ML estimates for materials that may not exist (not first-principles results)

- TaNaN2 (R-3m), (01-15) surface, from the bulk band edges: ML-r2SCAN ionization energy 4.06 eV